Surrogate-model predictions

LuIr₂ (111) [Fd3̄m]/YMg (110) [Pm3̄m] stack by surrogate r2SCAN+rVV10 => interfacial work of separation 3.95 J/m²
Cmce CoGe2(111) on P4/mmm PdHg(111) by surrogate r2SCAN+rVV10 => interfacial work of separation 2.19 J/m²